Estimated by a model fitted to DFT

| compound | space group | case | functional | remark | result |
|---|---|---|---|---|---|
| crystalline InGaZnO4, with Ga and Zn ordered in rows | - | nearest-neighbour pair of P on the In sublattice and substitutional Fe on the In site | estimated HSE06 | - | neutral-state association energy 0.93 eV |
| zinc-blende ZnS | F-43m | vacancy left by a missing S atom with one C atom in an interstitial position as its nearest neighbour | ML-HSE06 | - | binding energy (attraction positive) for v_S(+2) + C_i(0) → v_S–C_i(+2) 1.54 eV |
| 4H-SiC | - | first-neighbour pair formed by one C atom in place of a host Si atom and Mo occupying one C site | ML-predicted HSE06 | shallow levels aren't counted | position of the +2/+1 level above the VBM 1.12 eV |
| ZnSe | - | S_Se–V_Se complex in charge state 0, zinc-blende | estimated r2SCAN | - | energy barrier for diffusion (excluding formation) 2.2 eV |
| monoclinic ZrO2 | - | Ti atom at an interstitial site with charge +1 | surrogate r2SCAN | - | migration barrier 2.68 eV |
| alpha-Al2O3 | R-3c | Cl on O's site next to interstitial vanadium (V, which isn't a vacancy) | ML-predicted HSE06 | shallow levels aren't counted | (−/2−) CTL above the VBM 7.95 eV |
| zinc-blende BAs | - | H interstitial as a nearest neighbour of Se on the As sublattice | ML-estimated HSE06 | - | neutral binding energy 2.03 eV |
| cubic BN | - | Ba on B's site next to a vacancy of B | surrogate HSE06 | - | binding energy for Ba_B(0) + v_B(0) → Ba_B–v_B(0) 3.92 eV |
| Cu2O | Pn-3m | extra Fe atom between lattice sites adjacent to the Cu vacancy | ML-HSE06 | - | energy gain upon v_Cu(-1) + Fe_i(+1) → v_Cu–Fe_i(0) 1.89 eV |
| orthorhombic Si2N2O | - | Ni_i defect in the first coordination shell of one K atom in an interstitial position | ML-predicted HSE06 | - | binding energy with the Fermi level at the conduction band's bottom 0.18 eV |
| alpha-GaN | - | interstitial Li atom immediately neighbouring the Li interstitial | estimated HSE06 | - | Fermi-level-dependent binding energy at the valence band's top -0.29 eV |
| diamond-cubic Ge | Fd-3m | extra Ge atom between lattice sites paired with a single C atom replacing Ge at nearest-neighbour distance | ML-HSE06 | - | binding energy (positive if they attract) (Fermi level at mid-gap) 1.07 eV |